Estimates, from a fitted model

ML-estimated fundamental gap [eV]
TeN0.03Se1.97Cl12: 2.8
Br$_{0.18}$K$_{2.82}$As: 0.9
Ba2ZnH2O4: 4.4
Zn$_{6}$S$_{5}$I$_{2}$: 3.0
Er$_{2}$SnBi$_{2}$S$_{4}$O$_{19}$: 3.8
AsI$_{2.85}$F$_{0.15}$: 2.4
SeBCO$_{5}$: 4.9
Ca$_{2}$Sn$_{0.75}$Si$_{0.25}$O$_{4}$: 5.0
Rb$_{3}$CaCeCl$_{8}$: 3.7
Lu$_{3}$Ga$_{5}$O$_{12}$: 4.9
Ba$_{3}$Na$_{6}$HgB$_{6}$Se$_{16}$: 2.5
Cu1.81Li0.19SnS3: 1.0
CsTl(PSe$_{4}$)$_{2}$: 2.0
RbEuSe$_{2}$: 1.5
In$_{1.5}$Cu$_{1.23}$S$_{1.77}$: 1.1
SmGaO$_{3}$ (Pnma, no. 62): 4.9
Na$_{2}$Pt(ClO$_{3}$)$_{6}$: 3.4
SmLuSiSe$_{5}$: 1.6
RuBr$_{1.2}$F$_{1.8}$: 1.3
Ca$_{1.9}$Cu$_{0.1}$O$_{3}$: 2.7
Cd$_{0.95}$Hg$_{0.05}$In$_{2}$GeAs$_{4}$ (I$\bar{4}$2m, no. 121): 0.41
CuI$_{2}$: 1.5
BiOBr$_{0.96}$Cl$_{0.04}$: 2.8
Cs$_{2}$KHoF$_{6}$: 9.7